In0.6875Al0.3125P/In0.375Al0.625As on GaAs(001) by ML-HSE06+SOC (remark: this method failed a lab check) => hole barrier from the first layer into the second -0.38 eV
AlAs0.0625P0.9375/In0.25Al0.75P on GaAs(001) by ML-HSE06+SOC (remark: this method failed a lab check) => hole barrier from the first layer into the second -0.04 eV
AlSb0.1875As0.8125–AlSb0.4375As0.5625 heterointerface on InP(001) by ML-HSE06+SOC (remark: this method failed a lab check) => hole barrier from the first layer into the second -0.15 eV
InP–Cd0.75Hg0.25S heterointerface on GaAs0.75P0.25(001) by ML-HSE06+SOC (remark: this method failed a lab check) => hole barrier from the first layer into the second 0.76 eV
In0.0625Al0.9375As0.3125P0.6875–Ga0.8125In0.1875As heterointerface on AlP(001) by ML-HSE06+SOC (remark: this method failed a lab check) => hole barrier from the first layer into the second -1.04 eV
Ga0.875In0.125As–Ge0.1875Si0.8125 heterointerface on AlP0.5625Sb0.4375(001) by ML-HSE06+SOC (remark: this method failed a lab check) => hole barrier from the first layer into the second -0.05 eV
Ga0.4375Al0.5625Sb–InP heterointerface on InAs(001) by ML-HSE06+SOC (remark: this method failed a lab check) => hole barrier from the first layer into the second 0.66 eV
In0.25Ga0.75As0.6875Sb0.3125–Cd0.6875Mg0.3125S0.75Te0.25 heterointerface on InP(001) by ML-HSE06+SOC (remark: this method failed a lab check) => hole barrier from the first layer into the second 1.15 eV
In0.0625Al0.5Ga0.4375As/In0.125Al0.875P0.9375Sb0.0625 on Ge(110) by ML-HSE06+SOC (remark: this method failed a lab check) => hole barrier from the first layer into the second 0.42 eV
Sn–Ge0.375Si0.625 heterointerface on Si0.375Ge0.625(001) by ML-HSE06+SOC (remark: this method failed a lab check) => hole barrier from the first layer into the second 0.65 eV
GaP0.125As0.875–GaSb heterointerface on In0.25Ga0.75As(110) by ML-HSE06+SOC (remark: this method failed a lab check) => hole barrier from the first layer into the second -1.00 eV
InP0.4375As0.5625–CdS heterointerface on InP(001) by ML-HSE06+SOC (remark: this method failed a lab check) => hole barrier from the first layer into the second 1.25 eV
Ge0.75Si0.25–Zn0.75Mg0.25S0.5Se0.3125Te0.1875 heterointerface on Si0.25Ge0.75(001) by ML-HSE06+SOC (remark: this method failed a lab check) => hole barrier from the first layer into the second 1.32 eV
In0.75Ga0.25P/In0.3125Ga0.6875As0.3125P0.6875 on InP(001) by ML-HSE06+SOC (remark: this method failed a lab check) => hole barrier from the first layer into the second -0.28 eV
Ga0.4375In0.5625As–In0.6875Ga0.3125As0.25P0.75 heterointerface on InP(001) by ML-HSE06+SOC (remark: this method failed a lab check) => hole barrier from the first layer into the second 0.25 eV
Al0.75In0.25Sb–Zn0.625Hg0.375Te heterointerface on InP(110) by ML-HSE06+SOC (remark: this method failed a lab check) => hole barrier from the first layer into the second 0.26 eV
In0.375Ga0.625As0.625P0.375/MgS on Si0.75Ge0.25(001) by ML-HSE06+SOC (remark: this method failed a lab check) => hole barrier from the first layer into the second 2.46 eV
Al0.375In0.625P–Sn heterointerface on In0.625Al0.375P(001) by ML-HSE06+SOC (remark: this method failed a lab check) => hole barrier from the first layer into the second -1.21 eV
Si0.75Ge0.25/Si0.25Ge0.71875Sn0.03125 on Si(001) by ML-HSE06+SOC (remark: this method failed a lab check) => hole barrier from the first layer into the second -0.60 eV
Mg0.125Zn0.875O/Mg0.3125Hg0.25Zn0.4375O on InN(0001) by ML-HSE06+SOC (remark: this method failed a lab check) => hole barrier from the first layer into the second 0.08 eV
GaSb0.1875As0.8125–GaSb0.25As0.75 heterointerface on GaAs(001) by ML-HSE06+SOC (remark: this method failed a lab check) => hole barrier from the first layer into the second -0.09 eV
In0.8125Ga0.1875As0.375P0.625–Al0.1875In0.8125P heterointerface on InP(001) by ML-HSE06+SOC (remark: this method failed a lab check) => hole barrier from the first layer into the second 0.25 eV
Al0.625Ga0.375As0.0625Sb0.9375–Al0.5Ga0.5As0.3125Sb0.6875 heterointerface on InAs(001) by ML-HSE06+SOC (remark: this method failed a lab check) => hole barrier from the first layer into the second 0.02 eV
Si0.03125Ge0.96875/Si0.90625Sn0.09375 on Si(110) by ML-HSE06+SOC (remark: this method failed a lab check) => hole barrier from the first layer into the second 0.64 eV